Estimated by a model fitted to DFT

## RuAl (100)/YTaO₄ (010) junction
ML-estimated r²SCAN+rVV10 results
remark: this method failed a lab check: work of separation
work of separation W_sep: 1.4 J m-2

## MoN (0001)–Pb (111) interface
ML-estimated r²SCAN+rVV10 results
remark: this method has passed no lab check, and failed one on pairs that react
work of separation W_sep: 1.4 J m-2

## Fm-3m ZrN(100) on Pm-3m PbTiO3(110)
ML-estimated r²SCAN+rVV10 results
remark: this method failed a lab check: work of separation
work of separation W_sep: 2.1 J m-2

## Nb₂O₅ (100)–Ir (001) interface
ML-estimated r²SCAN+rVV10 results
remark: this method failed a lab check: a work of adhesion's change between two substrates
work of separation W_sep: 1.5 J m-2

## cubic La (100)/TaON (100) junction
ML-estimated r²SCAN+rVV10 results
remark: this method failed a lab check: work of separation
work of separation W_sep: 2.6 J m-2

## TiTc (100)/Cu₂ZnSnSe₄ (001) junction
ML-estimated r²SCAN+rVV10 results
remark: this method failed a lab check: work of separation
work of separation W_sep: 3.2 J m-2

## P63/mmc Ru(0001) on R-3m LiCoO2(0001)
ML-estimated r²SCAN+rVV10 results
remark: this method failed a lab check: work of separation
work of separation W_sep: 1 J m-2

## ScPd₃ (110)/ScAuSn (110) junction
ML-estimated r²SCAN+rVV10 results
remark: this method failed a lab check: work of separation
work of separation W_sep: 3.1 J m-2